crystal, symmetry, functional, Drude plasma energy ħΩ_p [eV]
Pd2Ir3La, Immm, ML-r²SCAN, 3.82